# Predictions of a model fitted to DFT for known or invented materials (not calculations)

[ML-r²SCAN with HSE06 band edges] Pd2B contact on Ge(111) (remark: this method failed a lab check): electron Schottky barrier = 0.63 eV
[ML-r²SCAN+rVV10 with HSE06 band edges] MoSe2(0001) (P6_3/mmc) with a HfS3(001) (P2_1/m) overlayer: VBO (HfS3 relative to MoSe2) = -1.31 eV
[ML-r²SCAN with HSE06 band edges] Co2Ba2SeS3 [C2, monoclinic], Fe dopant on a Co site, in the growth that favours it most (remark: further charges may be stable): defect formation energy at mid-gap = 0.43 eV
[ML-r²SCAN with HSE06 band edges] CsZnIn2P3 [P2_12_12, orthorhombic], vacant P site (remark: further charges may be stable): transition level ε(+/0) measured from the VBM = 0.87 eV
[ML-hybrid DFT (HSE06)] AmAlN2 [P31]: estimated bandgap energy = 1.39 eV
[ML-r²SCAN+rVV10 with HSE06 band edges] P4/nmm SrTiN2(001) on F-43m ZnSe(110), fit 2: VBO (SrTiN2 relative to ZnSe) = 1.12 eV
[ML-DFT (PBEsol)] Ni9AlSb2(100) [P4/mmm, tetragonal]: workfunction = 4.56 eV
[ML-r²SCAN+rVV10 with HSE06 band edges] SnO2 [R-3m, rhombohedral], vacant O site, in the growth that favours it most (remark: further charges may be stable): defect formation energy at mid-gap = 0.45 eV